Surrogate-model predictions for real and hypothetical materials (not calculations)

| Crystal | Symmetry | Functional | Predicted band gap [eV] |
|---|---|---|---|
| Y2Pt3Al9 | I4/mmm | ML-HSE06 | 0.00 |
| Cs2LiAgTe2 | P-4m2 | ML-HSE06+D3 | 2.11 |
| As$_{2}$Sb$_{2}$Se$_{6}$ | C2/c, monoclinic | ML-HSE06 | 1.30 |
| BiKEuF6 | P-31c, #163 | ML-HSE06 | 2.09 |